Estimates, from a fitted model

Columns: ML-estimated band gap [eV]; ML-estimated room-temperature thermal conductivity [W/(m K)]; ML-estimated bulk modulus [GPa]; ML-estimated Young's modulus [gigapascals]
Ca0.96La0.04B6 = 1.3 23.8 166 217
Mg2BrN = 3.7 4.70 78 134
Ag2MgSnS4 = 2.2 0.90 51 43.2
OPbSSr = 2.2 1.37 45.4 59
B5H8C2.82N0.18 = 3.9 7.1 15.1 25.1
Cs2SrAs2O7 = 5.0 1.25 38.0 49.8
Mg0.7Zn0.3Rh2O4 (No. 227) = 2.1 8.9 195 162
Mn0.2Fe0.8O = 1.8 4.38 149 135
Cu1.95Tl0.05GeSe3 = 1.0 1.37 55 59
Na0.4Rb0.6BiSe2 = 0.77 0.57 35.4 47.4
Ba2ZnP2 (No. 36) = 1.3 1.28 43.1 59
Ho2V2H2S7 = 1.3 1.68 69 81
Cu3SbRu3O12 = 0.28 4.28 213 205
Rb2Ga2S5 = 3.0 1.27 23.1 31.1
Tb2Mn2Pt2O11 = 1.4 4.41 178 197
Sn2Sb2S4Se = 1.2 0.83 34.9 45.9
MgAs2 = 1.6 3.98 41.1 52
Tb4Se3O4 = 1.8 3.22 93 101
Si0.9987Cr0.0013O2 = 8.1 7.0 36.8 90
K2Zr3FeS8 = 1.2 1.24 39.4 50
Sn0.8Ge0.2S2 = 2.7 2.04 20.5 32.3
MnTi2(SN)2 = 1.0 5.1 127 148
Sr4InAgSe6 = 2.2 0.65 46.4 60
Zr2Al2W2O13 = 3.8 4.71 197 267
In0.8Ga0.2N = 1.3 29.7 139 164
Rb3Nd2Tl2Ag9Se10 = 1.3 0.277 37.7 41.4
HoSe0.96Te0.04I = 2.5 1.58 24.0 36.2
MgZn3S2.8O1.2 (No. 186) = 3.5 4.34 84 87
BaHgSiSe4 = 2.7 0.53 31.1 40.5
Na0.92Cs0.08ScSe2 = 2.2 2.27 46.1 71
Eu3Cr8Bi2O18 = 1.4 2.57 155 183
In2NiSe0.03S3.97 = 1.3 2.49 48.2 63